C4Cs8Cl2CoO2 (space group C2/c) / ML-r²SCAN+rVV10 (remark: without LO-TO splitting) / top optical phonon 1719 cm⁻¹
Sc-Ni-Ti compound ScNiTi (space group F$\bar{4}$3m) / ML-r²SCAN (remark: without LO-TO splitting) / top optical phonon 252 cm⁻¹
palladium scandium oxide PdSc$_3$O$_6$ (space group R$\bar{3}$) / ML-r²SCAN (remark: without LO-TO splitting) / top optical phonon 660 cm⁻¹
AgSbS$_2$ (space group C2/c) / ML-r²SCAN (remark: without LO-TO splitting) / top optical phonon 336 cm⁻¹
N$_2$Te$_3$ (space group C2/m) / ML-r²SCAN+rVV10 (remark: without LO-TO splitting) / top optical phonon 1859 cm⁻¹
Mg7B10O2 (space group Fmmm) / ML-HSE06 (remark: without LO-TO splitting) / top optical phonon 953 cm⁻¹
SrGaAsTe (space group P6$_3$mc) / ML-r²SCAN (remark: without LO-TO splitting) / top optical phonon 241 cm⁻¹
strontium tantalum fluoride SrTaF$_7$ (space group Pa$\bar{3}$) / ML-r²SCAN0 (remark: without LO-TO splitting) / top optical phonon 670 cm⁻¹